In place of calculations or measurements, all entries below give a machine-learned model's estimate of what the named method would yield. Some random noise has been added.

Checked the estimated HSE06 pair binding energy for a defect pair in SiGe with the Pt_i defect next to a single In atom replacing Ge (remark: all defects neutral) and got 1.50 eV.
Q: What is the estimated HSE06 binding energy (energy released when two neutral defects form a neutral pair) for Ba at a site normally held by Si and Ru substituting for Ge on neighbouring sites in SiGe, ordered as zinc blende (the real alloy is random)? A: 1.6 eV.
The estimated HSE06 data give the interstitial trapping energy (energy before capture minus energy after, neutral charge states throughout) for an extra B atom between lattice sites bound to a cluster of two Sb substituted next to a vacancy in germanium as 4.9 eV.
Within estimated HSE06, the binding energy (drop in energy from two distant neutral defects to one neutral pair) for a substitutional Ti atom directly beside the O_i defect in germanium comes to about 1.7 eV.
In estimated HSE06, the interstitial detachment energy (cost of moving the added interstitial far from the cluster, all species neutral) associated with the Pt_i defect held at the dopant-decorated vacancy Sn4V in Si is 1.4 eV.
According to estimated HSE06, the pair binding energy (energy of the isolated neutral defects minus that of the neutral pair) for the nearest-neighbour pair of a substitutional Ti atom and an interstitial Co atom in Ge equals about 1.0 eV.
Using estimated HSE06, we find that the pair binding energy for the 1NN complex of the Au-on-Ge substitution with a single Au atom replacing Si in SiGe, ordered as zinc blende (the real alloy is random) (remark: all defects neutral) is 0.6 eV.
Property: total cluster binding energy; system: a single SbBe2V defect in Si (Fd-3m) (remark: all defects neutral); estimated HSE06 value: 5.0 eV.
For the vacancy-dopant cluster ZnSn3V in Si, the total binding energy (neutral cluster relative to all its separate neutral parts, positive if bound) at the estimated HSE06 level of theory is 4.5 eV.
The estimated HSE06 pair binding energy for SiGe (F-43m) with one Pt atom in place of a host Si atom sitting right next to substitutional Ta on the Si site (remark: all defects neutral) is 1.52 eV.
Using estimated HSE06, we find that the trapping energy (energy released when the neutral cluster binds one more neutral interstitial) for an extra Li atom between lattice sites held at a cluster of two Be substituted next to a vacancy in silicon is about 1.7 eV.
The pair stabilization energy (energy saved by combining two neutral defects into a neutral complex) for an interstitial vanadium atom and interstitial Cu side by side in SiGe, according to estimated HSE06, is about 0.8 eV.
The short answer is that the estimated HSE06 pair binding strength (energy by which the neutral pair lies below its separate neutral constituents) for the first-neighbour pair formed by the Mo-on-Si substitution and one Cl atom in place of a host Si atom in silicon is 1.90 eV.
The entry for an interstitial Ti atom adjacent to Ta occupying one Si site in silicon records the estimated HSE06 association energy (energy released on pairing, with all species neutral) as 1.6 eV.
